Machine-learning estimates, not calculations

Calculations on the Mn–Na complex (Mn_Ga–Na_i) in wurtzite gallium mononitride [P63mc, no. 186] with estimated DFT-HSE06 yield an association energy (energy cost of separating the pair) for Mn_Ga′ + Na_i• → (Mn_Ga–Na_i)× of 0.67 eV.
Calculations on the Si–N complex (Si_O–N_i) in monoclinic hafnium dioxide with surrogate DFT-HSE06 yield an association energy (energy cost of separating the pair) for Si_O•••••• + N_i•• → (Si_O–N_i)•••••••• of -1.59 eV.
With surrogate DFT-HSE06, we obtain for the Y–F complex (Y_Al–F_i) in corundum (aluminium oxide) an association energy (energy cost of separating the pair) for Y_Al× + F_i× → (Y_Al–F_i)× of 0.72 eV.
Calculations on the Te–Na complex (Te_Ge–Na_i) in diamond-cubic germanium [Fd-3m, no. 227] with surrogate DFT-HSE06 yield an association energy (energy cost of separating the pair) for Te_Ge•• + Na_i• → (Te_Ge–Na_i)••• of -0.54 eV.
Calculations on the Li–Y complex (Li_Hf–Y_Hf) in HfZrO4 (hafnium zirconate) [Pc, no. 7] (ordered mixed crystal) with ML-predicted DFT-HSE06 yield an association energy (energy cost of separating the pair) for Li_Hf• + Y_Hf′ → (Li_Hf–Y_Hf)× of 1.07 eV.
With ML-predicted DFT-HSE06, we obtain for As on Si's site next to interstitial Mn in diamond cubic Si [Fd-3m] an association energy (energy cost of separating the pair) for As_Si• + Mn_i× → (As_Si–Mn_i)• of 0.08 eV.
With estimated DFT-HSE06, we obtain for the Mg–S complex (Mg_Si–S_C) in 4H-carborundum an association energy (energy cost of separating the pair) for Fermi energy at the valence band edge of 0.86 eV.
With ML-DFT-HSE06, we obtain for the Mn–S complex (Mn_Zn–S_O) in wurtzite zinc monoxide [P63mc, no. 186] an association energy (energy cost of separating the pair) for Mn_Zn•• + S_O× → (Mn_Zn–S_O)•• of 0.38 eV.
With surrogate DFT-HSE06, we obtain for the Hf–H complex (Hf_Sc–H_i) in C-type scandium(III) oxide an association energy (energy cost of separating the pair) for neutral pair from neutral constituents of 3.6 eV.
Calculations on the Al–C complex (Al_Ge–C_Ge) in argutite (germanium oxide) with ML-DFT-HSE06 yield an association energy (energy cost of separating the pair) for Al_Ge× + C_Ge× → (Al_Ge–C_Ge)× of 0.77 eV.
Calculations on Ca on B's site next to Nb on B's site in BN [F-43m] with ML-predicted DFT-HSE06 yield an association energy (energy cost of separating the pair) for Fermi energy at the conduction band edge of 0.21 eV.
With estimated DFT-HSE06, we obtain for the S–vacancy complex (S_Ge–V_Si) in zinc-blende SiGe [F-43m, no. 216] (ordered mixed crystal) an association energy (energy cost of separating the pair) for S_Ge× + V_Si′′ → (S_Ge–V_Si)′′ of 2.64 eV.
With surrogate DFT-HSE06, we obtain for Fe on Ga's site next to Si on Ga's site in zinc-blende GaP [F-43m] an association energy (energy cost of separating the pair) for Fermi energy at the valence band edge of 0.06 eV.
Calculations on the Fe–Hf complex (Fe_La–Hf_La) in A-type lanthanum(III) oxide with estimated DFT-HSE06 yield an association energy (energy cost of separating the pair) for Fermi energy at the conduction band edge of 0.28 eV.
With ML-DFT-HSE06, we obtain for the In–Na complex (In_Zr–Na_Zr) in baddeleyite (zirconium oxide) an association energy (energy cost of separating the pair) for In_Zr× + Na_Zr′ → (In_Zr–Na_Zr)′ of 0.83 eV.
With ML-DFT-HSE06, we obtain for the Li–Be complex (Li_Si–Be_i) in low quartz (silicon(IV) oxide) an association energy (energy cost of separating the pair) for neutral pair from neutral constituents of 8.92 eV.
With surrogate DFT-HSE06, we obtain for the Zn–Be complex (Zn_Ga–Be_i) in zinc-blende gallium monoarsenide [F-43m, no. 216] an association energy (energy cost of separating the pair) for Zn_Ga′ + Be_i•• → (Zn_Ga–Be_i)• of 0.94 eV.
With ML-predicted DFT-HSE06, we obtain for the Mg–Ta complex (Mg_Al–Ta_Al) in wurtzite aluminium nitride [P63mc, no. 186] an association energy (energy cost of separating the pair) for neutral pair from neutral constituents of 4.36 eV.
With estimated DFT-HSE06, we obtain for Li on Ga's site next to interstitial K in beta-Ga2O3 [C2/m] an association energy (energy cost of separating the pair) for neutral pair from neutral constituents of 4.01 eV.
Calculations on the O–Zr complex (O_N–Zr_Si) in beta-trisilicon tetranitride with surrogate DFT-HSE06 yield an association energy (energy cost of separating the pair) for Fermi energy at the valence band edge of 0.71 eV.
With estimated DFT-HSE06, we obtain for the Ge–P complex (Ge_W–P_S) in tungstenite (tungsten(IV) sulfide) [P63/mmc, no. 194] an association energy (energy cost of separating the pair) for Fermi energy at mid-gap of -0.29 eV.
With surrogate DFT-HSE06, we obtain for La on In's site next to Ti on In's site in CuAu-I ordered InGaAs2 [P-4m2] (an ordered alloy) an association energy (energy cost of separating the pair) for La_In× + Ti_In• → (La_In–Ti_In)• of 0.07 eV.
With ML-DFT-HSE06, we obtain for the Ca–Sc complex (Ca_Sn–Sc_Sn) in cassiterite (tin(IV) oxide) an association energy (energy cost of separating the pair) for Ca_Sn× + Sc_Sn′ → (Ca_Sn–Sc_Sn)′ of 0.84 eV.